Tm2V2N3O3 (P1); ML-r2SCAN+U shifted to the HSE06 gap (remark: 4f levels left out); predicted offset of the absorption onset above the band gap 0.12 eV
rhombohedral ZrAsO₄F (R3c); ML-DFT (r2SCAN); DOS effective mass md* of the conduction band 4 m_0
monoclinic KLa₅Th₂O₂ (C2/m); ML-r2SCAN+rVV10; interband imaginary permittivity ε″ at 0.5 eV 78
KSc5Se8 (C2/m); ML-r2SCAN+rVV10; hole DOS mass mdh 1.0 m_0
orthorhombic Ba₂CuH₅ (Ama2); ML-r2SCAN+rVV10; magnetic moment per atom 0.00 Bohr magnetons per atom
orthorhombic MgInMoSe₃S (Imma); ML-r2SCAN shifted to the HSE06 gap; birefringence Δn at 589 nm 0.3
CeAlSi3 (I4mm); ML-DFT (r2SCAN); imaginary permittivity ε″ at 633 nm 25
orthorhombic BiMg₃Po₃ (010) surface (P2₁2₁2₁); ML-DFT (r2SCAN); height of occupied surface states above the valence-band maximum (VBM) 0.16 eV
monoclinic CaFe₂F₈ (C2/m); ML-DFT (r2SCAN); stiffness matrix element C44 23 GPa
triclinic HgGa₂SeS₃ (P1), at T = 300 K; ML-DFT (r2SCAN); specific-heat-weighted anharmonic phonon linewidth in percent of frequency 2.1
triclinic Co₉Te₄Se₈ (P1); ML-r2SCAN+rVV10; ρλ along the worst axis 84 ×10⁻¹⁶ Ω m²
monoclinic Ag₂In₂Te₃S (C2); ML-r2SCAN and r2SCAN+rVV10; electronic part of the polarisability (αel) 44 Å³ per formula unit